# Values estimated by a neural network for real and hypothetical materials (not calculations)

ML-r2SCAN+rVV10 shifted to the HSE06 gap gives Sr3CaGe4Te8 [P4/mmm] an optical absorption edge at 1 μm⁻¹ (direct transitions only) of 1.13 eV.
ML-r2SCAN+U shifted to the HSE06 gap gives Li2NiO2 [R-3m] an optical absorption edge at 1 μm⁻¹ (direct transitions only) of 5.13 eV.
ML-r2SCAN+rVV10 shifted to the HSE06 gap predicts that C8H10N4OS2 [P21] has an optical absorption edge at 1 μm⁻¹ (direct transitions only) of 3.48 eV.
ML-r2SCAN shifted to the HSE06 gap gives ThNbN3 [Cmcm] an optical absorption edge at 1 μm⁻¹ (direct transitions only) of 2.56 eV.